# Predictions of a model fitted to DFT for real and hypothetical materials (not first-principles results)

Cd₃OF₅ (P1) / ML-r2SCAN+U / electron band mass 0.49 m0
Rb₁₅NbTl₇F₂₇ (C2/m) / ML-r2SCAN meta-GGA / electron band mass 2.68 m0
CaAgSb (Pnma) / ML-r2SCAN meta-GGA / electron band mass 0.40 m0
CsNaLi₂Th₂Br₁₂ (P-31c) / ML-r2SCAN+rVV10 / electron band mass 27.1 m0
CsUH2Br8 (P-1) / ML-r2SCAN+rVV10 / electron band mass 17.8 m0
La₅Ti₄O₁₅ (P2₁/c) / ML-r2SCAN+U / electron band mass 4.1 m0
Mg3Mn5O4(GaO3)4 (P1) / ML-r2SCAN+U / electron band mass 4.4 m0
SrCu₂F₆ (C2/m) / ML-r2SCAN meta-GGA / electron band mass 31 m0
Ta5V5SbAsO30 (P2) / ML-r2SCAN+rVV10 / electron band mass 1.90 m0
Bi2Po2Te (R-3m) / ML-r2SCAN+rVV10 / electron band mass 0.080 m0
Ga₂Br₂Cl (P-1) / ML-r2SCAN+rVV10 / electron band mass 0.69 m0
SnGeSi₂ (I2₁2₁2₁) / ML-r2SCAN meta-GGA / electron band mass 0.267 m0
Cd₂OF₅ (C2) / ML-r2SCAN+U / electron band mass 13.7 m0
BaMgGe₅Te₃S₅ (R-3m) / ML-r2SCAN+rVV10 / electron band mass 0.42 m0
Tl₂US₃ (P2₁/m) / ML-r2SCAN+rVV10 / electron band mass 6.6 m0
Li₄Sr₄Sb₃As (Cmmm) / ML-r2SCAN+rVV10 / electron band mass 0.41 m0
Al₇BN₈ (P3m1) / ML-r2SCAN meta-GGA / electron band mass 0.46 m0
Na2MgBr4 (Cmmm) / ML-r2SCAN+rVV10 / electron band mass 0.33 m0
Zn₂Pt₂AuF₁₃ (Pc) / ML-r2SCAN meta-GGA / electron band mass 2.9 m0
Ga₃CrTe₆ (Cm) / ML-r2SCAN+rVV10 / electron band mass 1.00 m0
Al12Ga4Rh2O15 (P3m1) / ML-r2SCAN meta-GGA / electron band mass 0.50 m0
ZnInHfN₃ (Pca2₁) / ML-r2SCAN meta-GGA / electron band mass 0.261 m0
NaVH₃BP₂O₁₀ (C2/c) / ML-r2SCAN+U / electron band mass 15.3 m0
Cs₆Os₂PtBr₅Cl₁₃ (Pm) / ML-r2SCAN+rVV10 / electron band mass 12.4 m0